# A fitted model's guesses

[ML-DFT-r2SCAN] amorphous Ba84Ti8Si8 oxide (remark: a learned potential made the glass): ε(0) = 17
[ML-DFT-r2SCAN] Ba9V4Sb2O24 [P-3m1], interchange of one O atom and one V atom, charge: 0: close anti-site pair energy = 7.2 eV